Note: every value here is a machine-learned estimate of the named method's result; none was calculated or measured. Some random noise has been added.

The table lists the ML-estimated hybrid DFT (HSE06) binding energy E_b for neutral defects (energy cost of separating the pair) for a Cl interstitial complexed with a vanadium interstitial in GaAs as 0.7 eV.
At the ML-estimated hybrid DFT (HSE06) level, the complex binding energy (neutral pair from neutral constituents, positive means attraction) for Co on Ce's site next to Se on O's site in ceria (CeO2) (Fm-3m) is 2.0 eV.
Within the ML-estimated hybrid DFT (HSE06) approximation, the pairing energy (neutral pair from neutral constituents, energy released on pairing) for the H-W pair (H(O)–W(Ti)) in rutile (TiO2) takes the value about -0.4 eV.
Q: What is the ML-estimated hybrid DFT (HSE06) pairing energy (energy released on pairing) for neutral defects for vanadium in an interstitial position complexed with vanadium in an interstitial position in ZnTe (F-43m)? A: about 2.5 eV.
Checked the ML-estimated hybrid DFT (HSE06) complex binding energy (neutral pair from neutral constituents, positive = bound) for the (Sᵢ–Se(As)) defect complex in cubic BAs (F4̄3m, #216) and got 1.25 eV.
Property: complex binding energy (neutral defects, positive means attraction); system: a pair made of an interstitial Ag atom and an interstitial Pd atom in cubic Y₂O₃ (Ia-3); ML-estimated hybrid DFT (HSE06) value: about 1.0 eV.
